Surrogate-model predictions

{"formula": "Ca2SnO4(010) [Pbam] covered by BaMoO4(001) [I4_1/a]", "xc": "ML-predicted r²SCAN+rVV10", "work of separation per unit area [J/m²]": 0.85}
{"formula": "Ti3AlN(100) [Pm-3m] covered by AuSn4(010) [Ccce]", "xc": "ML-predicted r²SCAN+rVV10", "work of separation per unit area [J/m²]": 2.29}
{"formula": "Mo(110) [Im-3m] covered by Nb3Si2(100) [P4/mbm]", "xc": "ML-predicted r²SCAN+rVV10", "work of separation per unit area [J/m²]": 4.31}
{"formula": "Cr2O3(10-11) [R-3c] covered by ScBO3(10-14) [R-3c]", "xc": "ML-predicted r²SCAN+rVV10", "work of separation per unit area [J/m²]": 1.31}